Surrogate-model predictions

Calculations on a C15 YRh2(100)/hexagonal LaCu2(10-11) stack with surrogate r2SCAN+rVV10 yield a work of separation of 2.89 J/m².
With surrogate r2SCAN+rVV10, we obtain for a cubic dititanium carbide (100)/hexagonal magnesium(10-10) stack a work of separation of 1.86 J/m².
Calculations on iridium(001)/rock salt-structured zirconium carbide (110) with surrogate r2SCAN+rVV10 (remark: this method has passed no lab check, and failed one on pairs that react) yield a work of separation of 5.42 J/m².
With surrogate r2SCAN+rVV10, we obtain for Pnnm CuSe2(010) on I-42d CuGaS2(110) (remark: this method failed a lab check: work of separation) a work of separation of 0.96 J/m².
Calculations on a tetragonal niobium tetratelluride (110)/orthorhombic Ca3SiO(100) stack with surrogate r2SCAN+rVV10 (remark: this method failed a lab check: work of separation) yield a work of separation of 1.49 J/m².
With surrogate r2SCAN+rVV10, we obtain for P42/mnm TaO2(101) on P2/c YTaO4(001) (remark: this method failed a lab check: work of separation) a work of separation of 2.58 J/m².
Calculations on Fd-3m HfMo2(100) on P-3m1 TiTe2(0001) with surrogate r2SCAN+rVV10 yield a work of separation of 2.06 J/m².
With surrogate r2SCAN+rVV10, we obtain for a hexagonal LaCu2(0001)/C49 zirconium disilicide (021) stack a work of separation of 2.85 J/m².
With surrogate r2SCAN+rVV10, we obtain for a fcc silver(111)/hexagonal titanium diboride (10-11) stack a work of separation of 2.15 J/m².
Calculations on R-3m NiCl2(0001) on P42/nmc HfO2(001) with surrogate r2SCAN+rVV10 yield a work of separation of 0.26 J/m².
With surrogate r2SCAN+rVV10, we obtain for I4/mmm Y2BiO2(001) on C2/m CuAl(001) a work of separation of 2.65 J/m².
Calculations on a tetragonal dicobalt boride (101)/hexagonal titanium(0001) stack with surrogate r2SCAN+rVV10 yield a work of separation of 5.76 J/m².